Q: What does ML-r2SCAN give for the (105) surface of tetragonal Ba3Al2Te5F2 [I4/mmm, #139]?
A: The estimated surface gap is 1.1 eV.

Task: estimate the ML-r2SCAN result for the (010) surface of orthorhombic Ba14Ge9C2O36 [Cmc21, #36].
Answer: estimated surface gap 3.4 eV